Estimates for ideal, clean interfaces

Ti9Se2(010) covered by YbHg(110) / estimated r2SCAN+rVV10 / work of separation: 1.9 J m-2
Fd-3m ScNi2(110) on P42/mnm TaO2(110) / estimated r2SCAN+rVV10 / work of separation: 3 J m-2
CdP2(100) covered by HfSe3(101) / estimated r2SCAN+rVV10 / work of separation: 0.4 J m-2
Pnma IrSi(011) on P42/mnm ZnF2(101) / estimated r2SCAN+rVV10 (remark: this method failed a lab check: work of separation) / work of separation: 0.9 J m-2
DyH2(111) covered by Ti5Te4(110) / estimated r2SCAN+rVV10 / work of separation: 1.1 J m-2
Nd2O3(01-11) covered by RbErO2(0001) / estimated r2SCAN+rVV10 / work of separation: 0.2 J m-2
I41md NbP(001) on I41/a HfGeO4(001) / estimated r2SCAN+rVV10 (remark: this method failed a lab check: work of separation) / work of separation: 2.7 J m-2
R32 Ni3Se2(10-11) on P4/mmm TaRu(111) / estimated r2SCAN+rVV10 / work of separation: 2.9 J m-2
Re(0001) covered by tetragonal MoO2(100) / estimated r2SCAN+rVV10 / work of separation: 3.3 J m-2
Ag2F(01-11) covered by Mo2B(001) / estimated r2SCAN+rVV10 / work of separation: 3 J m-2
TaSb2(10-1) covered by HfC(100) / estimated r2SCAN+rVV10 / work of separation: 0.9 J m-2
ZnO(11−20) with a Pb(111) overlayer / estimated r2SCAN+rVV10 (remark: this method failed a lab check: a work of adhesion's change between two substrates) / work of separation: 0.7 J m-2
Fm-3m ZrB12(111) on Pm-3m TbHg(110) / estimated r2SCAN+rVV10 / work of separation: 3.5 J m-2
Ag2BaS2(10-11) covered by Nb3B2(111) / estimated r2SCAN+rVV10 (remark: this method failed a lab check: work of separation) / work of separation: 2 J m-2
Hf5Si3(10-10) covered by Hf3AlN(010) / estimated r2SCAN+rVV10 / work of separation: 4.2 J m-2
P63/mmc PtSn(10-10) on Pnma SrRuO3(010) / estimated r2SCAN+rVV10 / work of separation: 1.5 J m-2
Nb(110) on Y-ended YB2(11−21) (aluminium diboride structure) / estimated r2SCAN+rVV10 (remark: this method has passed no lab check, and failed one on pairs that react) / work of separation: 2.2 J m-2
LaMg2(111) covered by CoSn2(100) / estimated r2SCAN+rVV10 / work of separation: 2.5 J m-2
Na2Se(111) covered by Lu(0001) / estimated r2SCAN+rVV10 (remark: this method failed a lab check: work of separation) / work of separation: 0.6 J m-2
PdSe(100) covered by Ge(111) / estimated r2SCAN+rVV10 / work of separation: 1.7 J m-2
I4/mmm MoSi2(110) on Pm-3m ZrRh3(110) / estimated r2SCAN+rVV10 / work of separation: 4.7 J m-2
cubic ZrO2(111) covered by AuI(001) / estimated r2SCAN+rVV10 / work of separation: 0.3 J m-2
Pd4S(001) covered by NiSi2(110) / estimated r2SCAN+rVV10 / work of separation: 3.6 J m-2
CsCl(110) covered by Cr3C2(001) / estimated r2SCAN+rVV10 (remark: this method failed a lab check: work of separation) / work of separation: 0.6 J m-2
TiO2(101) [I41/amd] covered by Ag2SeO4(001) / estimated r2SCAN+rVV10 / work of separation: 0.9 J m-2
Fm-3m NiSi2(110) on P-3m1 SrMg2As2(0001) / estimated r2SCAN+rVV10 (remark: this method failed a lab check: work of separation) / work of separation: 0.9 J m-2
IrO2(100) covered by Pt3Ge(112) / estimated r2SCAN+rVV10 / work of separation: 2.3 J m-2
TiO2(112) [I41/amd] covered by SrZnF4(001) / estimated r2SCAN+rVV10 / work of separation: 1.5 J m-2
P63/mmc Co(0001) on Pm-3m TiRu(100) / estimated r2SCAN+rVV10 / work of separation: 4.8 J m-2
La2Zr2O7(110) covered by LaCrO3(001) / estimated r2SCAN+rVV10 / work of separation: 1.2 J m-2
BeAl2O4(101) with an Al3Sc(111) overlayer / estimated r2SCAN+rVV10 (remark: this method failed a lab check: a work of adhesion's change between two substrates) / work of separation: 1.4 J m-2
Pmmn Cu3Sn(100) on Pnma GeSe(100) / estimated r2SCAN+rVV10 (remark: this method failed a lab check: work of separation) / work of separation: 0.7 J m-2